Compound & Symmetry & Case & Theory & Remark & Valence band maximum below the vacuum level [eV] \\
\hline
LiCa$_2$Br$_5$ (010) & Imm2 & - & ML-r2SCAN+rVV10 & - & 7.38 \\
Li$_6$AcSb$_3$ (001) & Immm & - & ML-r2SCAN+rVV10 & - & 3.05 \\
Mg$_2$GaVO$_6$ (12$\bar{3}$2) & R3 & - & ML-r2SCAN meta-GGA & - & 6.89 \\
Sr$_5$CaSn$_4$Bi$_4$P$_2$ (100) & P1 & - & ML-r2SCAN+rVV10 & - & 3.87 \\
CaAgAsO$_4$ (111) & Cmcm & - & ML-r2SCAN meta-GGA & - & 5.42 \\
PbLa2Br2 & P-3m1 & (0001) surface & ML-r2SCAN+rVV10 & - & 4.26 \\
Rb$_5$CoSe$_4$ (110) & Cmc2$_1$ & - & ML-r2SCAN+rVV10 & - & 3.02 \\
BaSrCu2O4 & P4/mmm & (102) surface & ML-r2SCAN meta-GGA & - & 4.11 \\
C$_{17}$H$_{17}$BrO$_3$ (001) & P$\bar{1}$ & - & ML-r2SCAN+rVV10 & - & 5.30 \\
YLuS$_3$ (100) & Pnma & - & ML-r2SCAN meta-GGA & - & 6.16 \\
KBa$_3$Ta$_3$SeO$_{14}$ (111) & Aea2 & - & ML-r2SCAN meta-GGA & - & 5.20 \\
Mn$_3$SiO$_8$ (120) & Pmc2$_1$ & - & ML-r2SCAN+U+rVV10 & - & 7.39 \\
Cs4MnTe2Br2 & Cmmm & (110) surface & ML-r2SCAN+rVV10 & - & 3.32 \\
strontium metaborate (110) & I$\bar{4}$ & - & ML-r2SCAN meta-GGA & - & 5.91 \\
Fe$_2$BAs$_3$O$_{12}$ (33$\bar{1}$) & Cc & - & ML-r2SCAN meta-GGA & - & 7.58 \\
C$_8$F$_8$ (001) & I4$_1$/a & - & ML-r2SCAN+rVV10 & - & 7.86 \\
WMoO$_6$ (100) & P2$_1$ & - & ML-r2SCAN+U & - & 8.44 \\
Er$_3$CuSiS$_7$ (21$\bar{3}$1) & P6$_3$ & - & ML-r2SCAN+rVV10 & 4f levels left out & 5.51 \\
yttrium orthoarsenate (101) & I4$_1$/a & - & ML-r2SCAN+rVV10 & - & 6.41 \\
CsAgZnS$_2$ (0001) & P$\bar{3}$m1 & - & ML-r2SCAN+rVV10 & - & 2.76 \\
Ag$_2$PdClF$_3$ (100) & P4/ncc & - & ML-r2SCAN meta-GGA & - & 6.24 \\
LaAlS$_3$ (121) & Imma & - & ML-r2SCAN meta-GGA & - & 6.22 \\
TlGdSeS & R3m & (11-20) surface & ML-r2SCAN+rVV10 & - & 4.79 \\
C4Si5O18 & C2/c & (11-1) surface & ML-r2SCAN meta-GGA & - & 7.68 \\
WCO$_5$ (001) & I4/mmm & - & ML-r2SCAN+U & - & 8.26 \\
TeAl2O6 & C2/c & (111) surface & ML-r2SCAN meta-GGA & - & 7.59 \\
K2HgO2 & I4/mmm & (110) surface & ML-r2SCAN meta-GGA & - & 4.31 \\
CaMg$_3$Lu$_8$O$_{16}$ (001) & I$\bar{4}$2d & - & ML-r2SCAN+U & - & 5.01 \\
CsLiSiTe$_3$ (201) & C222$_1$ & - & ML-r2SCAN+rVV10 & - & 4.66 \\
potassium manganese(II) phosphate (013) & Pnma & - & ML-r2SCAN+U & - & 4.84 \\
Zn$_5$TeS$_4$ (11$\bar{2}$0) & R3m & - & ML-r2SCAN meta-GGA & - & 5.45 \\
NaSbSe$_2$ (110) & C2/c & - & ML-r2SCAN meta-GGA & - & 4.35 \\